Formula & Space group & Functional & Result \\
\hline
tetragonal rubidium barium bismuth fluoride (RbBa$_{2}$BiF$_{8}$) & I4/mmm & ML-r²SCAN, quasi-harmonic to first order & r2SCAN-calculated average linear thermal expansivity at T = 300 K 21 ×10⁻⁶ K⁻¹ \\
tetragonal intermetallic Sc$_{3}$Zn$_{2}$Ga & P4/mmm & ML-DFT-r2SCAN & plasma frequency ω$_{p}$ 3.6 eV \\